Machine-learning estimates, not calculations

Formula  Space group  System  Theory  Remark  Result
monoclinic HfO2  P21/c  As on O's site next to Sc on Hf's site  ML-predicted HSE06  -  complex binding energy with E_F at mid-gap -0.12 eV
InGaZnO4  P2/m  Mg on In's site next to Sc on Zn's site, an ordered alloy  ML-HSE06  shallow levels aren't counted  ε(+1/0) referenced to the valence band edge 0.16 eV
baddeleyite (ZrO2)  -  single Te atom replacing O directly beside substitutional Si on the Zr site  ML-estimated HSE06  shallow levels aren't counted  location of ε(+4/+2) above the valence band edge 1.39 eV
2H-WSe2  P63/mmc  Lu replacing a W atom beside substitutional Li on the W sublattice  surrogate HSE06  -  fixed-charge binding energy (q = -1) 1.38 eV
BAs  F-43m  B-site Ta with an adjacent B vacancy in charge state 0, zinc-blende  ML-predicted r2SCAN  -  energy barrier for diffusion (excluding formation) 3.61 eV
beta-Si3N4  -  Be-on-Si substitution adjacent to Al substituting for Si  surrogate HSE06  shallow levels aren't counted  -1/-2 thermodynamic level (from VBM) 1.47 eV
α-GaN  -  Ga vacancy paired with a K atom at an interstitial site  ML-predicted HSE06  -  complex binding energy, v_Ga(-1) + K_i(+1) → v_Ga–K_i(0) 1.95 eV
wurtzite BeO  -  F_O substitution next to a La_Be substitution  ML-estimated HSE06  -  binding energy (positive if they attract) (Fermi level at mid-gap) -0.21 eV
4H-SiC  -  nearest-neighbor pair of interstitial K and a S atom occupying a C site  ML-HSE06  -  binding energy for all-neutral constituents 0.4 eV
cubic GaAs  -  F_As-Co_i complex  ML-predicted HSE06  shallow levels aren't counted  ε(+3/+1) measured down from the conduction band edge 1.12 eV
zircon-type ZrSiO4  -  interstitial carbon beside substitutional phosphorus on the silicon sublattice  ML-predicted HSE06  shallow levels aren't counted  transition level below conduction band (+5/+3) 4.45 eV
α-quartz SiO2  -  substitutional Sc on the Si site directly beside an empty Si lattice site  ML-predicted HSE06  -  Fermi-level-dependent binding energy at the conduction band's bottom -1.42 eV